Estimates for ideal, clean interfaces

Within estimated r2SCAN+rVV10, Im-3m W(110) on Fm-3m NaF(100) (remark: this method failed a lab check: work of separation) is found to have a work of separation of 0.3 J/m².